Within an ML model of a learned potential, glassy Se44Te25Sb23Si8 is found to have a mass density ρ_m of 4.91 g/cm3. Within an ML model of a learned potential, amorphous Ga31Te48Se21 is found to have a mass density ρ_m of 5.07 g/cm3.